Estimates from a network trained on simulations for materials that may not exist (not calculations).

* Ag2Al2Se3S (space group C2, monoclinic), nickel interstitial (Ni_i): an ML model of the study of a defect (r2SCAN, against HSE06's band edges) (remark: further charges may be stable) defect formation energy for a midgap Fermi level, minimized over the allowed atomic chemical potentials 1.61 eV